Machine-learning estimates, not calculations

1. Pb(001) on TiO2(101) (rutile structure): ML-estimated r²SCAN+rVV10 (remark: this method failed a lab check: a work of adhesion's change between two substrates) ideal work of separation 0.47 J/m^2
2. hexagonal Pr(0001) covered by tetragonal MoSi2(110): ML-estimated r²SCAN+rVV10 ideal work of separation 3.02 J/m^2
3. hexagonal Ta3AlC2(0001) covered by cubic HoMg(110): ML-estimated r²SCAN+rVV10 ideal work of separation 3.27 J/m^2
4. cubic Rh(100) covered by cubic YZn(111): ML-estimated r²SCAN+rVV10 ideal work of separation 4.39 J/m^2
5. Fm-3m Ca(111) on Fm-3m PtSn2(111): ML-estimated r²SCAN+rVV10 ideal work of separation 1.81 J/m^2
6. cubic NaBr(110) covered by cubic Cr(111): ML-estimated r²SCAN+rVV10 (remark: this method failed a lab check: work of separation) ideal work of separation 0.79 J/m^2
7. orthorhombic NbB(001) covered by W(111) [Im-3m]: ML-estimated r²SCAN+rVV10 ideal work of separation 5.02 J/m^2
8. rhombohedral LiRhO2(10-14) covered by tetragonal TiAl(001): ML-estimated r²SCAN+rVV10 (remark: this method failed a lab check: work of separation) ideal work of separation 4.52 J/m^2
9. cubic AgCl(110) covered by monoclinic ZrSe3(001): ML-estimated r²SCAN+rVV10 ideal work of separation 0.58 J/m^2
10. hexagonal LaSeF(10-14) covered by hexagonal NbN(10-10): ML-estimated r²SCAN+rVV10 (remark: this method failed a lab check: work of separation) ideal work of separation 0.94 J/m^2
11. Re(0001) coating on Al-ended Ti2AlN(0001): ML-estimated r²SCAN+rVV10 (remark: this method has passed no lab check, and failed one on pairs that react) ideal work of separation 3.98 J/m^2
12. cubic LaMg2(111) covered by cubic ZrW2(111): ML-estimated r²SCAN+rVV10 ideal work of separation 3.44 J/m^2